{"compound": "MnLi2B5O10", "space_group": "P21/c, #14", "method": "ML-DFT-HSE06", "predicted energy band gap [eV]": 3.6}
{"compound": "NeGe9Te18P8", "space_group": "C2, #5", "method": "ML-DFT-HSE06", "predicted energy band gap [eV]": 0.9}